compound & symmetry & case & functional & remark & result \\
\hline
PbBr2 & R-3m & Pb migration by the interstitial mechanism, charge: 2, path: the easiest & ML-r2SCAN+U+rVV10 on a learned potential's paths & - & diffusion energy barrier 0.73 eV \\
ZnAu2S4 & I-4 & - & ML-r2SCAN meta-GGA & - & high-frequency relative permittivity 9.6 \\
Ti$_6$PtZn$_5$ & Cmmm & (110) slab & ML-r2SCAN meta-GGA & - & surface energy per unit area 1.93 J/m2 \\
V$_3$Pd$_4$ & P6/mmm & - & ML-r2SCAN meta-GGA & - & plasma energy ħω_p 3.04 eV \\
TiN(001) deposited on SnO2-ended BaSnO$_3$(001) (cubic perovskite structure) & - & - & ML-r2SCAN+rVV10 with HSE06 band edges & - & electron barrier height -0.70 eV \\
B2O3 & Pbcn & interstitial B & ML-r2SCAN with HSE06 band edges & further charges may be stable & transition level ε(+1/0) measured from the VBM 5.28 eV \\
Sr$_4$LaMn$_3$Te$_6$O$_6$ & R$\bar{3}$m & - & ML-r2SCAN+U & - & plasma energy ħω_p 1.73 eV \\
V$_{24}$BC$_3$N$_{12}$ & Pc & neutral missing nitrogen atom ($\mathrm{Va_{N}}$), nitrogen chemical potential at its upper limit & ML-r2SCAN meta-GGA & - & defect formation enthalpy ΔH$_f$ 1.83 eV \\